Estimated by a model fitted to DFT

At the surrogate r2SCAN+rVV10 level, CuAu-I-type MnPt(001) deposited on hexagonal BeO(0001)A (remark: this method failed a lab check: work of separation) shows an interfacial work of separation of 1.93 J/m^2.
At the surrogate r2SCAN+rVV10 level, L12 Ni3Si(100) deposited on cubic V3Sb(100) shows an interfacial work of separation of 4.68 J/m^2.
At the surrogate r2SCAN+rVV10 level, cubic PbTiO3(100) deposited on cubic PtP2(100) shows an interfacial work of separation of 1.33 J/m^2.
At the surrogate r2SCAN+rVV10 level, fcc Cu(100) deposited on tetragonal LiOH(001) (remark: this method failed a lab check: work of separation) shows an interfacial work of separation of 0.36 J/m^2.
At the surrogate r2SCAN+rVV10 level, cubic YB12(111) deposited on trigonal Ti6O(0001) shows an interfacial work of separation of 8.65 J/m^2.
At the surrogate r2SCAN+rVV10 level, cubic InAs(110) deposited on orthorhombic YF3(010) shows an interfacial work of separation of 0.43 J/m^2.
At the surrogate r2SCAN+rVV10 level, fcc Cu(111) deposited on cubic TiIr3(110) shows an interfacial work of separation of 3.88 J/m^2.
According to surrogate r2SCAN+rVV10, CrB-type TaB(111) deposited on orthorhombic PtSi(011) has an interfacial work of separation of 3.41 J/m^2.
At the surrogate r2SCAN+rVV10 level, trigonal SnSe2(0001) deposited on cubic Xe(111) shows an interfacial work of separation of 0.15 J/m^2.
According to surrogate r2SCAN+rVV10, P6/mmm NbAu2(11-20) on Pm-3m SrMnO3(100) (remark: this method failed a lab check: work of separation) has an interfacial work of separation of 3.11 J/m^2.
At the surrogate r2SCAN+rVV10 level, cubic ZrRu(110) deposited on hexagonal Na3As(10-10) (remark: this method failed a lab check: work of separation) shows an interfacial work of separation of 1.23 J/m^2.
At the surrogate r2SCAN+rVV10 level, P42/mnm RuO2(110) on P4/mmm Ca3BN3(110) (remark: this method failed a lab check: work of separation) shows an interfacial work of separation of 2.18 J/m^2.
At the surrogate r2SCAN+rVV10 level, CuAu-type NbIr(101) deposited on tetragonal PbTiO3(100) (remark: this method failed a lab check: work of separation) shows an interfacial work of separation of 2.15 J/m^2.
At the surrogate r2SCAN+rVV10 level, sodalite-type Ca4Al6O13(100) deposited on cubic NaCl(100) shows an interfacial work of separation of 0.52 J/m^2.
At the surrogate r2SCAN+rVV10 level, tetragonal TaO2(110) deposited on cubic TmAu(100) shows an interfacial work of separation of 2.86 J/m^2.
At the surrogate r2SCAN+rVV10 level, rhombohedral KNdS2(10-14) deposited on kesterite-type Cu2ZnGeTe4(001) shows an interfacial work of separation of 0.76 J/m^2.
According to surrogate r2SCAN+rVV10, Ti(0001) on VSi2(11−21) (C40 structure) (remark: this method has passed no lab check, and failed one on pairs that react) has an interfacial work of separation of 4.54 J/m^2.
According to surrogate r2SCAN+rVV10, F-43m GaSb(110) on I-42m Cu2CdGeTe4(110) has an interfacial work of separation of 0.74 J/m^2.
At the surrogate r2SCAN+rVV10 level, the Ti(0001)/N-terminated Ta2N(11−21) (ε-Fe2N structure) interface (remark: this method has passed no lab check, and failed one on pairs that react) shows an interfacial work of separation of 4.47 J/m^2.
At the surrogate r2SCAN+rVV10 level, antiferroelectric PbZrO3(100) deposited on tetragonal InGaAs2(100) [zincblende (110)] shows an interfacial work of separation of 0.75 J/m^2.
At the surrogate r2SCAN+rVV10 level, rhombohedral CuRhO2(10-11) deposited on B1 MgO(100) shows an interfacial work of separation of 1 J/m^2.
At the surrogate r2SCAN+rVV10 level, monoclinic NbAs2(10-1) deposited on tetragonal ZrSiS(001) shows an interfacial work of separation of 0.72 J/m^2.
At the surrogate r2SCAN+rVV10 level, body-centered cubic K(110) deposited on cubic TiCoSb(110) (remark: this method failed a lab check: work of separation) shows an interfacial work of separation of 1.07 J/m^2.
At the surrogate r2SCAN+rVV10 level, hexagonal Ru2B3(10-10) deposited on cubic Nb3Pt(110) shows an interfacial work of separation of 5.24 J/m^2.
According to surrogate r2SCAN+rVV10, Cmcm BaPd(010) on C2/m CoGe(110) has an interfacial work of separation of 1.77 J/m^2.
According to surrogate r2SCAN+rVV10, Fm-3m LaSe(100) on F-43m CuBr(110) (remark: this method failed a lab check: work of separation) has an interfacial work of separation of 0.61 J/m^2.
At the surrogate r2SCAN+rVV10 level, cubic perovskite KMgH3(110) deposited on orthorhombic Ca2SnO4(101) shows an interfacial work of separation of 0.93 J/m^2.
According to surrogate r2SCAN+rVV10, cubic CoSi2(111) deposited on rhombohedral AlF3(0001) (remark: this method failed a lab check: work of separation) has an interfacial work of separation of 0.51 J/m^2.
At the surrogate r2SCAN+rVV10 level, hexagonal NbSe2(0001) deposited on cubic Li2Te(111) (remark: this method failed a lab check: work of separation) shows an interfacial work of separation of 0.44 J/m^2.
According to surrogate r2SCAN+rVV10, P63/mmc Be(0001) on Pm-3m TbMg(100) has an interfacial work of separation of 2.57 J/m^2.
According to surrogate r2SCAN+rVV10, cubic BaSnO3(100) deposited on hexagonal KSnAs(10-10) has an interfacial work of separation of 1.27 J/m^2.
According to surrogate r2SCAN+rVV10, P42/mnm ZnF2(100) on P-4m2 InGaSb2(100) [zincblende (110)] has an interfacial work of separation of 0.37 J/m^2.